Machine-learning estimates, not calculations

Formula; Theory; Remark; Result
Ta₂O₅ (111) (B-type pentoxide type) with a Tl (0001) overlayer; ML-estimated r2SCAN+rVV10; this method failed a lab check: a work of adhesion's change between two substrates; separation work 0.48 J m⁻²
Ag₂F (101̄0) with a BaNbO₃ (100) overlayer; ML-estimated r2SCAN+rVV10; -; ideal work of separation (W_sep) 2.13 J m⁻²